Surrogate-model predictions for materials that may not exist

1. TlAu$_3$S$_2$ (P$\bar{3}$m1): ML-r2SCAN meta-GGA electron band mass 0.34 m₀